amorphous Si64La36 oxynitride with 5% N was studied in ML-r²SCAN (remark: a learned potential made the glass), where its estimated bandgap with tail states equals 4.05 eV.
Within ML-r²SCAN+rVV10, the Sb2PtSe6 bilayer (remark: this method failed a lab check) is found to have a W_sep of 0.320 J/m2.
silicon calcium hafnium oxide glass (Ca/(Si+Ca+Hf) = 0.27, Hf/(Si+Ca+Hf) = 0.16) was studied in ML-r²SCAN+rVV10 (remark: a learned potential made the glass), where its tensile modulus equals 77 GPa.
Within ML-r²SCAN, a ScNb3Mn8(0001) slab (space group P3m1) is found to have an electron work function of 3.56 eV.
A neutral nitrogen vacancy defect (VN) in Li18ScHf3Zr5N17 (space group P1) (N-rich growth conditions) was studied in ML-r²SCAN, where its E_f equals 4.64 eV.
C2/c SrAl4O7(001) on Fm-3m TaN(100), fit 2 was studied in ML-r²SCAN+rVV10 (remark: this method failed a lab check), where its ideal work of separation equals 1.81 J/m2.
amorphous Co76Si16Fe8 was studied in ML-r²SCAN (remark: a learned potential made the glass; the modulus is about 15% above a fully relaxed glass's), where its tensile modulus equals 166 GPa.
the AlGaAs (56.25% Al)–Al0.6875Ga0.3125As0.5625P0.4375 heterointerface grown on InP(001) was studied in ML-HSE06 with spin–orbit coupling (remark: this method failed a lab check), where its VBM of Al0.5625Ga0.4375As relative to Al0.6875Ga0.3125As0.5625P0.4375 equals 0.16 eV.
Within ML-HSEsol, La2AgS4 (space group P2_1/c) is found to have a static dielectric constant of 19.1.
AgCrHfSe4 (space group Imma) was studied in ML-r²SCAN and r²SCAN+rVV10, where its electronic dielectric constant equals 10.7.
Within ML-r²SCAN, Ti4Nb14Sn2WC13 (space group C2) is found to have an estimated VBM–CBM gap of 0.00 eV.
Within ML-HSE, MoSiSe3 (space group R-3) is found to have an estimated VBM–CBM gap of 1.62 eV.